Values estimated by a neural network.

With ML-DFT (r2SCAN), we obtain for In₂Zn₂O₅ (#194) a static dielectric constant ε0 of 11.8.